# Surrogate-model predictions (not first-principles results)

ML-r²SCAN predicts that Ga₄SnO₇ (111) (Pmn2₁, orthorhombic) has a surface energy of 0.9 J/m^2. ML-r²SCAN+rVV10 gives ordered Ge₀.₂₅Sn₀.₇₅Se (10-10) (P6₃mc, hexagonal) a surface energy of 0.3 J/m^2. ML-r²SCAN predicts that Sc₄SnSe₄ (201) (Pa-3, cubic) has a surface energy of 0.6 J/m^2. ML-r²SCAN gives NbFe₃Ga₂ (11-21) (P-3m1, trigonal) a surface energy of 1.9 J/m^2. ML-r²SCAN gives Cu₅Ge₂ (001) (P2₁/m, monoclinic) a surface energy of 0.9 J/m^2. ML-r²SCAN predicts that Fe₂₃O₃₂ (11-2) (Cm, monoclinic) has a surface energy of 1.1 J/m^2. ML-r²SCAN gives IrSiGe (011) (Pmn2₁, orthorhombic) a surface energy of 1.4 J/m^2. ML-GGA-PBEsol predicts that AcY₃Se₂N₂ (101) (P4/mmm, tetragonal) has a surface energy of 0.8 J/m^2. ML-r²SCAN predicts that Rb₂SrOF₂ (013) (Immm, orthorhombic) has a surface energy of 0.3 J/m^2. ML-r²SCAN+rVV10 predicts that the (10-12) surface of Cs4Li4SnBr8Cl2 (P63) has a surface energy of 0.3 J/m^2. ML-r²SCAN+rVV10 gives AuGaTe₂ (101) (P4₂/mbc, tetragonal) a surface energy of 0.4 J/m^2. ML-r²SCAN+rVV10 gives LiIn₂PSe₂ (001) (I-4m2, tetragonal) a surface energy of 0.5 J/m^2. ML-r²SCAN gives V₄Ir₈Ga₃Si (110) (Pm-3m, cubic) a surface energy of 2.0 J/m^2. ML-GGA-PBEsol gives Mg₆AuIn (221) (Pm-3, cubic) a surface energy of 0.8 J/m^2. ML-r²SCAN+rVV10 gives the (101) surface of Ag3PSe4 (Pmn21) a surface energy of 0.3 J/m^2. ML-r²SCAN+rVV10 gives CaTaBO₅ (22-1) (C2/c, monoclinic) a surface energy of 1.1 J/m^2.